Estimated by a model fitted to DFT

Compound, Theory, Remark, Work of separation [J/m²]
CuAl (11-2) on top of Hf3AlN (010), ML-estimated r²SCAN+rVV10, -, 3.9
Hf (0001) on top of AlF3 (0001), ML-estimated r²SCAN+rVV10, this method failed a lab check: work of separation, 1.9
Nb4N5 (100) on top of BaHI (001), ML-estimated r²SCAN+rVV10, this method failed a lab check: work of separation, 0.4
Pnma IrGe(011) on Cmcm TaB(111), ML-estimated r²SCAN+rVV10, -, 3.8
Pm-3m RuAl(111) on P63/mmc La(0001), ML-estimated r²SCAN+rVV10, -, 4.2
Sn (100) on top of MnPd (001), ML-estimated r²SCAN+rVV10, -, 2.7
Ag3PO4 (110) on top of Na2S5 (110), ML-estimated r²SCAN+rVV10, -, 0.8
Ta (110) coating on fluorite-structured PbF2 (111), ML-estimated r²SCAN+rVV10, this method failed a lab check: a work of adhesion's change between two substrates, 1.8